Predictions of a model fitted to DFT for possibly hypothetical materials (not first-principles results)

With ML-r2SCAN meta-GGA, we obtain for MgSc<sub>2</sub>O<sub>4</sub> in P4<sub>1</sub>22 (remark: without LO-TO splitting) a highest phonon wavenumber at q = 0 (without LO–TO splitting) of 672 cm^-1.

Calculations on CaCuScTe<sub>3</sub> in P2<sub>1</sub>/m with ML-r2SCAN meta-GGA (remark: without LO-TO splitting) yield a highest phonon wavenumber at q = 0 (without LO–TO splitting) of 234 cm^-1.

With ML-r2SCAN meta-GGA, we obtain for Ba(NO<sub>3</sub>)Br in Pnma (remark: without LO-TO splitting) a highest phonon wavenumber at q = 0 (without LO–TO splitting) of 1496 cm^-1.

Calculations on triclinic MoO<sub>3</sub>·H<sub>2</sub>O with ML-r2SCAN meta-GGA (remark: without LO-TO splitting) yield a highest phonon wavenumber at q = 0 (without LO–TO splitting) of 3579 cm^-1.

With ML-r2SCAN+rVV10, we obtain for Li<sub>2</sub>CaTe<sub>2</sub> in P-3m1 (remark: without LO-TO splitting) a highest phonon wavenumber at q = 0 (without LO–TO splitting) of 327 cm^-1.

Calculations on RbBi<sub>2</sub>F<sub>12</sub> in P-1 with ML-r2SCAN+rVV10 (remark: without LO-TO splitting) yield a highest phonon wavenumber at q = 0 (without LO–TO splitting) of 611 cm^-1.

Calculations on NiV<sub>2</sub>MoO<sub>9</sub> in C2/m with ML-r2SCAN+U (remark: without LO-TO splitting) yield a highest phonon wavenumber at q = 0 (without LO–TO splitting) of 1024 cm^-1.

With ML-r2SCANh, we obtain for La<sub>3</sub>Sc<sub>2</sub>Nb<sub>5</sub>O<sub>18</sub> in I4<sub>1</sub>/amd (remark: without LO-TO splitting) a highest phonon wavenumber at q = 0 (without LO–TO splitting) of 791 cm^-1.